Please note that all values here are machine-learned estimates of the indicated method's results, not actual calculations or measurements. Some random noise has been added.

As for interstitial B at the interface of Cr3Si (A15) on Si(001) (remark: an idealized interface), the dopant segregation energy (best interface site relative to the semiconductor interior, negative if the interface is preferred) with ML-estimated r2SCAN comes out at -1.6 eV.
For a system consisting of N at an interstitial site at the buried interface of Mo3Ge (A15)-covered Ge(111) (remark: an idealized interface), the ML-estimated r2SCAN dopant segregation energy (positive if the dopant prefers the semiconductor interior to every interface site) is -2.0 eV.
Note on an interface between Pd2Ge and Si(111) containing S substituting for Si (remark: an idealized interface): dopant segregation energy with ML-estimated r2SCAN is -1.3 eV.
Property: dopant segregation energy; system: an extra Nb atom between lattice sites at the junction of YAu and Si(110) (remark: an idealized interface); ML-estimated r2SCAN value: -2.5 eV.
The dopant segregation energy (best interface site relative to the semiconductor interior, negative if the interface is preferred) obtained with ML-estimated r2SCAN for Pd at an interstitial site sitting between the VGe2 film and the Si(111) surface (remark: an idealized interface) is -1.96 eV.
The dopant segregation energy (positive if the dopant prefers the semiconductor interior to every interface site) for an interface between Ca5Ge3 and Si(110) containing the Zr_i defect (remark: an idealized interface), according to ML-estimated r2SCAN, is about -0.9 eV.
Density functional theory with ML-estimated r2SCAN puts the energy of segregation (dopant at the optimal interface site minus dopant in the semiconductor) for the Pd interstitial sitting between the YCu2 film and the Si(111) surface (remark: an idealized interface) at about -1.25 eV.
The table lists the ML-estimated r2SCAN segregation energy per dopant atom for interstitial Na at the interface of Sc on Ge(110) (remark: an idealized interface) as about -1.3 eV.
The ML-estimated r2SCAN result for the dopant segregation energy (best interface site relative to the semiconductor interior, negative if the interface is preferred) of Co at an interstitial site at the interface between Ga and Si(110) (remark: an idealized interface) is -2.2 eV.
If you need the segregation energy (dopant energy at the best interface site minus that inside the semiconductor) for B substituting for Ge at the boundary between Ge(110) and a film of WSi2 (remark: an idealized interface), ML-estimated r2SCAN gives -0.2 eV.
With ML-estimated r2SCAN, the segregation energy for an interstitial W atom in the interfacial region of YRh (relaxed from COD 2310893)/Si(111) (remark: an idealized interface) is -1.35 eV.
With the ML-estimated r2SCAN functional, the interfacial dopant segregation energy for the Sc interstitial at the interface between Tl (hcp) and Ge(111) (remark: an idealized interface) works out to -1.8 eV.
